CsLiZrBr$_{6}$ (P$\bar{3}$1c) | ML-r2SCAN+rVV10 shifted to the HSE06 gap | absorption threshold for vertical transitions at α = 1 μm⁻¹: 4.1 eV